These notes report only estimates from a machine-learned model of what the named methods would give, not calculations or measurements. Some random noise has been added.

Result for TiN(001)/ζ-Fe2N-type Mo2C(111) with B at an areal density of 4.8 nm^-2 between film and substrate (remark: not checked against measurements), ML-estimated r2SCAN level, relaxed work of separation (impurity left on the energetically preferred surface): about 1.9 J/m2.
The work of adhesion (energy per area to part the interface into relaxed surfaces, leaving the impurity where the energy is lower) for the Au(111)/rutile-type SnO2(110) stack with 3.5 F atoms per square nanometre between the layers (remark: not checked against measurements), according to ML-estimated r2SCAN, is 1.0 J/m2.
With ML-estimated r2SCAN, the relaxed work of adhesion for Cr(110) bonded to Si3N4(10-10) (β-silicon nitride structure) with a sheet density of 5.4e14 B atoms per cm² in between (remark: not checked against measurements) is 2.8 J/m2.
Density functional theory with ML-estimated r2SCAN+rVV10 puts the relaxed adhesion energy (work per area to split the interface, minimized over which surface keeps the impurity) for the interface between Os(0001) and TiSi2(010) (C54 structure) containing an amount of Si equivalent to 0.38 ML (remark: this method has passed no lab check, and failed one on pairs that react) at 3.7 J/m2.
The energy of segregation (dopant at the optimal interface site minus dopant in the semiconductor) that ML-estimated r2SCAN assigns to an extra F atom between lattice sites at the interface between IrGe (MnP type) and SiGe(110) (remark: an idealized interface) is -0.88 eV.
We report the ML-estimated HSE06 sequential binding energy (energy with which the preformed neutral cluster holds one further neutral interstitial) for silicon containing one Mo atom in an interstitial position attached to the Bi4V cluster as about 0.4 eV.
The ML-estimated r2SCAN data give the interface segregation energy for a single Fe interstitial in the interfacial region of YGa2/Si(001) (remark: an idealized interface) as -2.2 eV.
The ML-estimated r2SCAN value of the separation energy per unit area (after relaxation, impurity kept on the side that minimizes the energy) for Pt(111) on Al2SiO5(101) (andalusite structure) with a sheet density of 9.3e14 S atoms per cm² where the two meet (remark: not checked against measurements) is 0.2 J/m².
For the pair dissociation energy (energy needed to split the neutral pair into isolated neutral defects) of a defect pair in LaAlO3 (R-3c) with the Bi_Al substitutional defect next to Br on the O sublattice, ML-estimated HSE06 yields -0.41 eV.
The ML-estimated r2SCAN value of the relaxed separation energy per unit area for a film of Au(111) on C40-type TaSi2(11-21) with 11.3 atoms of Si per square nanometre at the interface (remark: not checked against measurements) is 1.6 J/m2.
As for the complex formed when interstitial Cr joins the vacancy-dopant cluster SV in germanium (remark: all defects neutral), the binding energy of the added interstitial with ML-estimated HSE06 comes out at 3.3 eV.
We report the ML-estimated HSE06 binding energy (cost of moving the two defects far apart, all species neutral) for a defect pair in Ge (Fd-3m) with Na occupying one Ge site next to interstitial Ni as 2.6 eV.
Using ML-estimated r2SCAN, we find that the interfacial work of separation for Ag(111) deposited over 3.4 Mg atoms per square nanometre on β-YF3-type YF3(111) (remark: not checked against measurements) is about 1.1 J/m2.
The ML-estimated HSE06 result for the pair binding energy of the Fe_Si substitutional defect and Te on the Si sublattice side by side in Si (Fd-3m) (remark: all defects neutral) is 2.88 eV.
[ML-estimated HSE06] The defect binding energy (pair and separate parts all uncharged, positive means bound) for Sc on a host lattice site and the Sr_Si substitutional defect in adjacent positions in the silicon lattice is 2.7 eV.
For an interstitial Zr atom in the interfacial region of Mo3Si/SiGe(110) (remark: an idealized interface), ML-estimated r2SCAN gives the best-site segregation energy (interface minus semiconductor interior) as -3.1 eV.
The ML-estimated HSE06 result for the binding energy (separated minus paired, all defects neutral) of the nearest-neighbour configuration of one Cu atom in an interstitial position and the H interstitial in Si (Fd-3m) is 1.11 eV.
For reference, the ML-estimated r2SCAN work of separation (relaxed separated slabs minus the joined interface, per unit area, with the impurity on its preferred side) for Hf(0001) bonded to LiCl(001) (rock salt structure) with 3.1 atoms of S per square nanometre in between (remark: not checked against measurements) is 0.3 J/m2.
